Estimates from a network trained on simulations for materials that may not exist.

Task: estimate the ML model of a dielectric-dependent hybrid + SOC result for NaTa0.25Sb0.75O3/SrZr0.75Hf0.25O3 on NaTa0.75Nb0.25O3(001) (remark: this method failed a lab check).
Answer: CBO (SrZr0.75Hf0.25O3 relative to NaTa0.25Sb0.75O3) 1.94 eV

Q: What does an ML model of a dielectric-dependent hybrid + SOC give for the lanthanum gallate/lanthanum scandate heterojunction, (001) orientation, at the in-plane lattice constant of SrTiO3 (remark: this method failed a lab check)?
A: The CBO (LaScO3 relative to LaGaO3) is 0.59 eV.

Task: estimate the ML model of a dielectric-dependent hybrid + SOC result for the BaHf0.25Ti0.75O3/KTa0.25Nb0.75O3 heterojunction, (001) orientation, at the in-plane lattice constant of KTaO3 (remark: this method failed a lab check).
Answer: CBO (KTa0.25Nb0.75O3 relative to BaHf0.25Ti0.75O3) -0.41 eV

Q: What does an ML model of a dielectric-dependent hybrid + SOC give for the PbTi0.25Ge0.75O3/potassium tantalate heterojunction, (001) orientation, at the in-plane lattice constant of NdGaO3 (remark: this method failed a lab check)?
A: The CBO (KTaO3 relative to PbTi0.25Ge0.75O3) is 0.04 eV.

Task: estimate the ML model of a dielectric-dependent hybrid + SOC result for the LaAl0.75Lu0.25O3/lanthanum gallate heterojunction, (001) orientation, at the in-plane lattice constant of AgSbO3 (remark: this method failed a lab check).
Answer: CBO (LaGaO3 relative to LaAl0.75Lu0.25O3) -0.57 eV

Task: estimate the ML model of a dielectric-dependent hybrid + SOC result for the β-Ga2O3/β-Al0.75In0.5Ga0.75O3 heterojunction, (001) orientation, at the in-plane lattice constant of β-Al0.75Ga1.25O3 (remark: this method failed a lab check).
Answer: CBO (β-Al0.75In0.5Ga0.75O3 relative to β-Ga2O3) -0.02 eV

Task: estimate the ML model of a dielectric-dependent hybrid + SOC result for the β-Ga2O3/β-(Al0.625Ga0.375)2O3 heterojunction, (−201) orientation, at the in-plane lattice constant of β-AlIn0.25Ga0.75O3 (remark: this method failed a lab check).
Answer: CBO (β-Al1.25Ga0.75O3 relative to β-Ga2O3) 1.04 eV

Task: estimate the ML model of a dielectric-dependent hybrid + SOC result for the β-Al0.25In0.5Ga1.25O3/β-(Al0.125Ga0.875)2O3 heterojunction, (001) orientation, at the in-plane lattice constant of β-AlIn0.25Ga0.75O3 (remark: this method failed a lab check).
Answer: CBO (β-Al0.25Ga1.75O3 relative to β-Al0.25In0.5Ga1.25O3) 0.42 eV

Task: estimate the ML model of a dielectric-dependent hybrid + SOC result for La0.5Bi0.5Al0.75In0.25O3/K0.5Na0.5TaO3 on LSAT(001) (remark: this method failed a lab check).
Answer: CBO (K0.5Na0.5TaO3 relative to La0.5Bi0.5Al0.75In0.25O3) -0.78 eV

Task: estimate the ML model of a dielectric-dependent hybrid + SOC result for the Sr0.5Ca0.5HfO3/potassium tantalate heterojunction, (001) orientation, at the in-plane lattice constant of LaScO3 (remark: this method failed a lab check).
Answer: CBO (KTaO3 relative to Sr0.5Ca0.5HfO3) -2.42 eV

Task: estimate the ML model of a dielectric-dependent hybrid + SOC result for the Ca0.5Pb0.5Zr0.5Sn0.5O3/SrZr0.75Hf0.25O3 heterojunction, (001) orientation, at the in-plane lattice constant of Ca0.5Pb0.5HfO3 (remark: this method failed a lab check).
Answer: CBO (SrZr0.75Hf0.25O3 relative to Ca0.5Pb0.5Zr0.5Sn0.5O3) 0.25 eV

Task: estimate the ML model of a dielectric-dependent hybrid + SOC result for the β-(Al0.75In0.25)2O3/β-Al0.75In0.5Ga0.75O3 heterojunction, (010) orientation, at the in-plane lattice constant of β-Al0.25In0.25Ga1.5O3 (remark: this method failed a lab check).
Answer: CBO (β-Al0.75In0.5Ga0.75O3 relative to β-Al1.5In0.5O3) -0.84 eV

Q: What does an ML model of a dielectric-dependent hybrid + SOC give for the K0.5Ag0.5NbO3/Ca0.5Pb0.5SnO3 heterojunction, (001) orientation, at the in-plane lattice constant of SrTiO3 (remark: this method failed a lab check)?
A: The CBO (Ca0.5Pb0.5SnO3 relative to K0.5Ag0.5NbO3) is 1.36 eV.

Task: estimate the ML model of a dielectric-dependent hybrid + SOC result for the bismuth scandate/BiGaO3 heterojunction, (001) orientation, at the in-plane lattice constant of GdScO3 (remark: this method failed a lab check).
Answer: CBO (BiGaO3 relative to BiScO3) -0.28 eV

Q: What does an ML model of a dielectric-dependent hybrid + SOC give for the β-Al0.5In0.25Ga1.25O3/β-Al1.25In0.25Ga0.5O3 heterojunction, (001) orientation, at the in-plane lattice constant of β-Al1.5In0.5O3 (remark: this method failed a lab check)?
A: The CBO (β-Al1.25In0.25Ga0.5O3 relative to β-Al0.5In0.25Ga1.25O3) is 0.45 eV.

Task: estimate the ML model of a dielectric-dependent hybrid + SOC result for NaSbO3/BaTiO3 on NdGaO3(001) (remark: this method failed a lab check).
Answer: CBO (BaTiO3 relative to NaSbO3) 0.88 eV

Q: What does an ML model of a dielectric-dependent hybrid + SOC give for the PbZr0.25Ti0.75O3/Ba0.5Pb0.5TiO3 heterojunction, (001) orientation, at the in-plane lattice constant of SrTiO3 (remark: this method failed a lab check)?
A: The CBO (Ba0.5Pb0.5TiO3 relative to PbZr0.25Ti0.75O3) is -0.01 eV.

Task: estimate the ML model of a dielectric-dependent hybrid + SOC result for β-Al0.5In0.5GaO3/β-Al0.75Ga1.25O3 on β-Al0.25Ga1.75O3(010) (remark: this method failed a lab check).
Answer: CBO (β-Al0.75Ga1.25O3 relative to β-Al0.5In0.5GaO3) 0.94 eV

Task: estimate the ML model of a dielectric-dependent hybrid + SOC result for the β-Al1.25In0.5Ga0.25O3/β-Ga2O3 heterojunction, (001) orientation, at the in-plane lattice constant of β-Al0.5Ga1.5O3 (remark: this method failed a lab check).
Answer: CBO (β-Ga2O3 relative to β-Al1.25In0.5Ga0.25O3) -0.39 eV

Task: estimate the ML model of a dielectric-dependent hybrid + SOC result for PbHf0.5Sn0.5O3/LaAlO3 on PbTiO3(001) (remark: this method failed a lab check).
Answer: CBO (LaAlO3 relative to PbHf0.5Sn0.5O3) 1.41 eV

Q: What does an ML model of a dielectric-dependent hybrid + SOC give for the CaZr0.5Ge0.5O3/LaAl0.75In0.25O3 heterojunction, (001) orientation, at the in-plane lattice constant of Ba0.5Sr0.5TiO3 (remark: this method failed a lab check)?
A: The CBO (LaAl0.75In0.25O3 relative to CaZr0.5Ge0.5O3) is 0.17 eV.

Q: What does an ML model of a dielectric-dependent hybrid + SOC give for PbSnO3/KNbO3 on SrTiO3(001) (remark: this method failed a lab check)?
A: The CBO (KNbO3 relative to PbSnO3) is -0.81 eV.

Task: estimate the ML model of a dielectric-dependent hybrid + SOC result for Na0.5Ag0.5NbO3/AgTaO3 on KTaO3(001) (remark: this method failed a lab check).
Answer: CBO (AgTaO3 relative to Na0.5Ag0.5NbO3) 0.62 eV

Task: estimate the ML model of a dielectric-dependent hybrid + SOC result for the silver antimonate/SrSn0.75Ti0.25O3 heterojunction, (001) orientation, at the in-plane lattice constant of BiAl0.75Sc0.25O3 (remark: this method failed a lab check).
Answer: CBO (SrSn0.75Ti0.25O3 relative to AgSbO3) 3.27 eV